Estimates, from a fitted model

Columns: ML-estimated atomic volume [Å³]; ML-estimated thermal conductivity [W/(m K)]; ML-estimated ΔH_f [eV/atom]; ML-estimated highest phonon frequency [wavenumbers]
CaMg2N1.98O0.02 | 13.1 9.9 -1.0 525
Al12Mg5Er5B4Si6 | 17.2 19.7 -0.40 568
ZnAgAsS3 | 21 0.65 -0.41 389
BaHf3ZrTl2O12 | 13.5 1.60 -3.0 784
Co3IrO [Pm-3m] | 11.4 13.1 -0.39 416
Se2Lu3Ge3 | 21 11.8 -1.2 218
cubic Sn4Cu2O [Fd-3m] | 19.9 13.2 -0.33 306
K3Si3OsO4N3 | 15.1 3.40 -1.8 1158
LiLaP2H4CO7 [P21/c] | 11.1 2.01 -2.0 2491
monoclinic CuLi2H2O3F4 [P21/c] | 9.9 2.04 -1.6 1913
Sr2N3O2 | 15.0 2.44 -1.5 1889
orthorhombic CrLiCl4 [Pnna] | 21 1.61 -1.6 411
CuH3OCl | 11.9 1.17 -0.78 2624
KBi2O6 | 16.7 3.56 -1.1 633
In2Se5 | 28 0.71 -0.43 258
LiBa2I2.1CN2Cl0.9 | 26 0.96 -1.5 1576